# Predictions of a model fitted to DFT for possibly hypothetical materials

When W₆NiGa₇In₃ (No. 166) is calculated with ML-r²SCAN, the cohesion energy is 4.58 eV per atom.
We ran ML-r²SCAN on CuEu₂O₄ (No. 139) and found that its cohesion energy is 5.33 eV per atom.
When Al₂BeGeN₄ (No. 74) is calculated with ML-r²SCAN, the cohesion energy is 5.30 eV per atom.
We ran ML-r²SCAN+rVV10 on SnY₂As (No. 166) and found that its cohesion energy is 5.07 eV per atom.
When AlZn₂Cd₂NaS₆ (No. 4) is calculated with ML-r²SCAN+rVV10, the cohesion energy is 3.47 eV per atom.
When ZnGa2Al (P4/mmm) is calculated with ML-r²SCAN, the cohesion energy is 2.58 eV per atom.
We ran ML-r²SCAN+rVV10 on Sn₆InSe₈ (No. 148) and found that its cohesion energy is 3.43 eV per atom.
We ran ML-r²SCAN on BaCa8B3N9 (P4mm) and found that its cohesion energy is 5.04 eV per atom.
We ran ML-r²SCAN on W₅VNb₆ (No. 71) and found that its cohesion energy is 7.00 eV per atom.
We ran ML-r²SCAN+rVV10 on Ga2AgPt (Fm-3m) and found that its cohesion energy is 4.01 eV per atom.
We ran ML-r²SCAN+rVV10 on Y3H27C17S2O17 (P1) and found that its cohesion energy is 4.89 eV per atom.
We ran ML-r²SCAN on ZnNb₄SiC₂ (No. 187) and found that its cohesion energy is 6.43 eV per atom.
When Mg₃MoHf₃Ta₂ (No. 67) is calculated with ML-r²SCAN, the cohesion energy is 5.07 eV per atom.
When Zr₂Y₂Ca₃Si₁₆N₂₈ (No. 6) is calculated with ML-r²SCAN, the cohesion energy is 6.03 eV per atom.
When YTeS (No. 12) is calculated with ML-r²SCAN+rVV10, the cohesion energy is 5.07 eV per atom.
When Zr₁₀Tl₂Co₄Sb₃Au₃ (No. 164) is calculated with ML-r²SCAN, the cohesion energy is 4.94 eV per atom.